Formula, Space group, Case, Functional, Result
CaCr2B6, Immm, (112) slab, ML-r²SCAN, electron work function 4.32 eV
GaSiSe, R-3m, "neutral Se vacancy defect (VSe), under selenium-rich conditions", ML-r²SCAN, defect formation enthalpy ΔHf 3.32 eV
amorphous Si82Ta18 oxynitride with 19% N, -, -, an ML model of a learned potential, specific mass 3.37 g/cm3
ScFe2NdO6, P1, -, ML-r2SCAN+U, shear elastic modulus 81 GPa
scheelite-type CaWO4(001) with a Pd(111) overlayer, -, -, ML-r2SCAN+rVV10 with HSE06 band edges, ΦBn 1.77 eV
Ca4ScCu, F-43m, (100) surface, ML-r²SCAN, specific surface energy 0.61 J m⁻²
Al5VFe2Si2Mo3, P21, -, ML-r²SCAN, E_form -0.30 eV atom⁻¹
SrRuIrGe2, I-4m2, -, ML-r²SCAN, ħω_p 3.85 eV